Formula & Symmetry & Functional & Absorptive part of the interband relative permittivity at 0.5 eV \\
\hline
Sr2PdBiN & P21/m, #11 & ML-DFT-r2SCAN & 9.9 \\
SrZr2Pd & Pnma, #62 & ML-DFT-r2SCAN & 60 \\